an ML model of a dielectric-dependent hybrid+SOC gives the junction between β-Al0.5In0.25Ga1.25O3 and β-Al1.25In0.5Ga0.25O3, pseudomorphic on β-Al0.75In0.5Ga0.75O3(010) (remark: this method failed a lab check) a valence-band offset (β-Al0.5In0.25Ga1.25O3 minus β-Al1.25In0.5Ga0.25O3) of 0.3 eV.

ML-r²SCAN predicts that Ir2TcCo6N3 [C2/m] has a plasma frequency ω_p of 2.7 eV.